Learned estimates of DFT results

| crystal | theory | remark | work of separation [J/m²] |
|---|---|---|---|
| BL LiMnO2F4 | ML-r2SCAN+rVV10 | this method failed a lab check | 0.275 |
| BL La2CCl2 | ML-r2SCAN+rVV10 | this method failed a lab check | 0.227 |
| BL CoPtSe4 | ML-r2SCAN+rVV10 | this method failed a lab check | 0.615 |
| BL CaPS3 | ML-r2SCAN+rVV10 | this method failed a lab check | 0.203 |
| bilayer NbTe2I2 | ML-r2SCAN+rVV10 | this method failed a lab check | 0.238 |
| BL CaCl2 | ML-r2SCAN+rVV10 | this method failed a lab check | 0.194 |
| BL VS2Cl2 | ML-r2SCAN+rVV10 | this method failed a lab check | 0.223 |
| bilayer Ta2AsS2 | ML-r2SCAN+rVV10 | this method failed a lab check | 0.385 |
| bilayer AgAlP2S6 | ML-r2SCAN+rVV10 | this method failed a lab check | 0.250 |
| BL Mg2Tl2S5 | ML-r2SCAN+rVV10 | this method failed a lab check | 0.324 |
| bilayer CoSe | ML-r2SCAN+rVV10 | this method failed a lab check | 0.380 |
| BL PtTe3 | ML-r2SCAN+rVV10 | this method failed a lab check | 0.497 |